Estimated by a model fitted to DFT

Crystal & Method & Remark & Work of separation [J/m²] \\
\hline
CuAl2(211) (I4/mcm)/ScPtSb(110) (F-43m) junction & ML-r2SCAN+rVV10 & this method failed a lab check: work of separation & 2.08 \\
Cmcm TiSi2(010) on Fm-3m Mg2Sn(111) & ML-r2SCAN+rVV10 & this method failed a lab check: work of separation & 1.51 \\
Sc(0001)/Mo5Si3(101) & ML-r2SCAN+rVV10 & this method has passed no lab check, and failed one on pairs that react & 3.99 \\
TiTc(111) (Pm-3m)/HfSi(001) (Pnma) junction & ML-r2SCAN+rVV10 & - & 4.48 \\
P-6m2 GaSe(0001) on P21/m HfS3(001) & ML-r2SCAN+rVV10 & - & 0.24 \\
R-3m Sr3P2O8(0001) on P-3m1 CaMg2N2(0001) & ML-r2SCAN+rVV10 & - & 0.58 \\
HfB2(0001) (P6/mmm)/ZrSi2(010) (Cmcm) junction & ML-r2SCAN+rVV10 & - & 5.54 \\
Pm-3m NbRh3(100) on Fm-3m CoSi2(110) & ML-r2SCAN+rVV10 & - & 4.53 \\